formula; functional; remark; interfacial work of separation [J/m2]
2L-NiGa2S4; ML-r²SCAN+rVV10; this method failed a lab check; 0.27
2L-ZrNbSe4; ML-r²SCAN+rVV10; this method failed a lab check; 0.34
2L-SnPS3; ML-r²SCAN+rVV10; this method failed a lab check; 0.24
2L-VMn2Te2; ML-r²SCAN+rVV10; this method failed a lab check; 0.34
bilayer PtBi2Se4; ML-r²SCAN+rVV10; this method failed a lab check; 0.37
2L-Ni2Ga2Se5; ML-r²SCAN+rVV10; this method failed a lab check; 0.30
2L-PdSe; ML-r²SCAN+rVV10; this method failed a lab check; 0.57
2L-Pt2SbTe2; ML-r²SCAN+rVV10; this method failed a lab check; 0.56